Values estimated by a neural network (not calculations)

At the ML model of the study of adsorption in HSE06+D4 (starting from r2SCAN's structures) level, the (111) surface plane of Y2Ir6B (Fm-3m) shows a Cl adsorption energy (HSE06+D4) of -2.20 eV.
According to an ML model of the study of adsorption in HSE06 (starting from r2SCAN+rVV10's structures), the (10-10) surface plane of La9ZnGaAg2Rh2 (P-3m1) has a HSE06 adsorption energy of S of -3.45 eV.
At the ML model of the study of adsorption in HSE06 (starting from r2SCAN's structures) level, the (001) surface plane of dicobalt boride (I4/mcm) shows a HSE06 adsorption energy of H of -0.71 eV.
According to ML-RPBE, the (114) surface plane of Dy5Mg2 (I4/mmm) has an energy of oxygen adsorption with the revised Perdew–Burke–Ernzerhof (RPBE) functional of -3.44 eV.
According to an ML model of the study of adsorption in HSE06 (starting from r2SCAN's structures), the (0001) surface plane of scandium sesquioxide (R-3c) has a ΔE_ads(CO) at the HSE06 level of -0.47 eV.
At the ML-RPBE level, the (111) surface plane of MgY2Se4 (Fd-3m) shows a DFT-RPBE OOH adsorption energy of 2.79 eV.
According to an ML model of the study of adsorption in HSE06+D4 (starting from r2SCAN's structures), the (010) surface plane of Ba4TiO6 (Cc) has an adsorption energy E_ads of CO calculated using HSE06 with the D4 dispersion correction of -0.93 eV.
At the ML-r2SCAN level, the (011) surface plane of BaZr2O5 (Cmcm) shows a r²SCAN adsorption energy of H of 0.99 eV.
According to ML-RPBE, the (0001) surface of MnZrO3 (R-3) has a DFT-RPBE CH3 adsorption energy of 1.63 eV.
At the ML-RPBE level, the (11-21) surface of La5Sn19As12 (P-62m) shows an energy of hydrogen adsorption with the revised Perdew–Burke–Ernzerhof (RPBE) functional of -0.11 eV.
According to ML-r2SCAN, the (100) surface plane of Th2AuSi3 (Imm2) has a r²SCAN adsorption energy of H of -0.50 eV.
At the ML-RPBE level, the (010) surface plane of SnB (Cmcm) shows a DFT-RPBE OH adsorption energy of 0.32 eV.
According to ML-r2SCAN, the (10-11) surface plane of NdThNi4 (P6/mmm) has an energy of adsorption of OOH (r²SCAN meta-GGA) of 1.61 eV.
At the ML-r2SCAN level, the (101) surface plane of AlNi (P4/mmm) shows an energy of adsorption of CO (r²SCAN meta-GGA) of -1.43 eV.
At the ML-RPBE level, the (100) surface plane of Ti6Fe16Si7 (Fm-3m) shows an energy of hydrogen adsorption with the revised Perdew–Burke–Ernzerhof (RPBE) functional of -0.80 eV.
According to ML-RPBE, the (110) surface plane of Co2RuAl (Fm-3m) has an energy of hydrogen adsorption with the revised Perdew–Burke–Ernzerhof (RPBE) functional of -0.55 eV.
At the ML-RPBE level, the (100) surface plane of Ho2ZnGe2 (P4/mbm) shows an energy of sulfur adsorption with the revised Perdew–Burke–Ernzerhof (RPBE) functional of -2.56 eV.
At the ML model of the study of adsorption in HSE06+D4 (starting from r2SCAN+rVV10's structures) level, the (101) surface plane of LaSb2P3 (P2_1/m) shows an O adsorption energy (HSE06+D4) of -0.33 eV.
At the ML-r2SCAN level, the (201) surface plane of Mg3ZrRh3 (Cmmm) shows a r²SCAN adsorption energy of F of -2.34 eV.
According to an ML model of the study of adsorption in HSE06 (starting from r2SCAN's structures), the (112) surface plane of Y3Tc2Si3 (Cmcm) has a HSE06 adsorption energy of H of -1.22 eV.
At the ML model of the study of adsorption in HSE06+D4 (starting from r2SCAN's structures) level, the (100) surface plane of Sr3InAs3 (Pnma) shows an adsorption energy E_ads of CO calculated using HSE06 with the D4 dispersion correction of -0.49 eV.
According to ML-r2SCAN, the (111) surface plane of TiCu7 (Fm-3m) has a r²SCAN adsorption energy of O of -1.57 eV.
According to ML-r2SCAN, the (011) surface of AgPd3Si4 (Pm) has a r²SCAN adsorption energy of F of -1.64 eV.
At the ML-BEEF-vdW, on RPBE's structures level, the (100) surface plane of ZnV2Te4 (Fd-3m) shows a CH3 adsorption energy (BEEF-vdW) of 0.93 eV.